Surrogate-model predictions

A complex of an Al_Si substitution and a W_Si substitution in c-Si was studied in ML-predicted HSE06, where its E_B (neutral) equals 1.78 eV. Within ML-estimated HSE06, iron substituting for aluminum paired with an yttrium atom occupying an aluminum site in α-Al2O3 is found to have a binding energy (attraction positive) for Fe_Al(-1) + Y_Al(0) → Fe_Al–Y_Al(-1) of 0.23 eV. Within ML-predicted HSE06, a Cl atom occupying an As site next to Hf in place of one B atom in zinc-blende BAs is found to have a binding energy of the -1 complex of 1.3 eV. Within ML-estimated HSE06, the As_Mo-Cu_i pair in 2H-MoS2 is found to have a binding energy for As_Mo(-1) + Cu_i(+1) → As_Mo–Cu_i(0) of 0.82 eV. Within ML-estimated HSE06, a F atom at an interstitial site beside Na on the Zn site in wurtzite ZnO (P63mc) is found to have a complex binding energy with E_F at mid-gap of 0.08 eV. The 1NN complex of Cl occupying one C site with the N-on-C substitution in 4H-SiC was studied in estimated HSE06, where its binding energy of the neutral pair equals 1.12 eV. Within ML-estimated HSE06, an In_Zr substitution paired with zinc on the zirconium site in monoclinic ZrO2 is found to have an association energy for In_Zr(0) + Zn_Zr(+1) → In_Zr–Zn_Zr(+1) of 0.86 eV. Substitutional C on the O sublattice beside a Be atom occupying a Si site in quartz (SiO2) (P3221) was studied in surrogate HSE06, where its fixed-charge binding energy for Be_Si(-2) + C_O(0) → Be_Si–C_O(-2) equals -0.25 eV. Within ML-estimated HSE06, the La_Ga-Si_Ga pair in α-GaN is found to have a neutral-state association energy of 0.21 eV. The P_Si-Sc_Si pair in hafnon, HfSiO4 was studied in estimated HSE06, where its binding energy (positive if they attract) (P_Si(+1) + Sc_Si(-1) → P_Si–Sc_Si(0)) equals 0.39 eV. Within ML-predicted HSE06, Ca on Hf's site next to La on Hf's site in polar orthorhombic HfO2 is found to have an energy gain upon Ca_Hf(0) + La_Hf(0) → Ca_Hf–La_Hf(0) of 0.65 eV. The Re_Mg-Cu_i complex in MgO (Fm-3m) was studied in surrogate HSE06, where its binding energy of the complex formed via Re_Mg(0) + Cu_i(+1) → Re_Mg–Cu_i(+1) equals 0.67 eV.